Estimated by a model fitted to DFT

Crystal & Method & Remark & Result \\
\hline
Fe (100) on KGa$_{3}$ (112) & ML-predicted r2SCAN+rVV10 & this method failed a lab check: work of separation & interface separation energy 2.3 J/m2 \\
Cu (111) deposited on Mo$_{2}$C (111) & ML-predicted r2SCAN+rVV10 & this method has passed no lab check, and failed one on pairs that react & work of interfacial separation per unit area 3.1 J/m2 \\
Pnma LaRhO3(001) on Pnma CaZrO3(001) & ML-predicted r2SCAN+rVV10 & - & interface separation energy 3.2 J/m2 \\
Imm2 Cu2SnTe3(010) on Fd-3m Si(111) & ML-predicted r2SCAN+rVV10 & this method failed a lab check: work of separation & interface separation energy 1.5 J/m2 \\
IrGe$_{4}$ (0001) on TaSe$_{3}$ (10$\bar{1}$) & ML-predicted r2SCAN+rVV10 & - & interface separation energy 0.4 J/m2 \\
Cmcm ZrTe5(010) on P6422 TaSi2(10-11) & ML-predicted r2SCAN+rVV10 & - & interface separation energy 1 J/m2 \\
I-42d CuGaS2(101) on Fddd InOF(011) & ML-predicted r2SCAN+rVV10 & - & interface separation energy 0.8 J/m2 \\
Ag (100) on WP$_{2}$ (111) & ML-predicted r2SCAN+rVV10 & - & interface separation energy 1.9 J/m2 \\
Pm-3n Mo3Si(100) on I4/m Nb5Se4(110) & ML-predicted r2SCAN+rVV10 & - & interface separation energy 2.1 J/m2 \\
VRh$_{3}$ (100) on ZrMo$_{2}$ (100) & ML-predicted r2SCAN+rVV10 & - & interface separation energy 5.3 J/m2 \\
Pt3Si (11-1) (C2/m)/K2PtCl6 (100) (Fm-3m) interface & ML-predicted r2SCAN+rVV10 & this method failed a lab check: work of separation & interface separation energy 0.5 J/m2 \\
CaCrO$_{4}$ (100) on HfS$_{2}$ (0001) & ML-predicted r2SCAN+rVV10 & - & interface separation energy 0.3 J/m2 \\
SnS$_{2}$ (0001) on Zr$_{2}$N$_{2}$S (0001) & ML-predicted r2SCAN+rVV10 & - & interface separation energy 0.6 J/m2 \\
P63/mmc Re(10-11) on R-3m B(10-11) & ML-predicted r2SCAN+rVV10 & this method failed a lab check: work of separation & interface separation energy 4.9 J/m2 \\
Co (0001) deposited on Na$_{2}$O (111) & ML-predicted r2SCAN+rVV10 & this method failed a lab check: a work of adhesion's change between two substrates & work of interfacial separation per unit area 0.6 J/m2 \\
Sr$_{2}$PdO$_{3}$ (101) on NaInS$_{2}$ (10$\bar{1}$1) & ML-predicted r2SCAN+rVV10 & - & interface separation energy 1.3 J/m2 \\